formula; method; remark; barrier height Φ_Bn [eV]
ZrNi3 on 4H-SiC(000-1); ML-r²SCAN with HSE06 band edges; this method failed a lab check; 1.3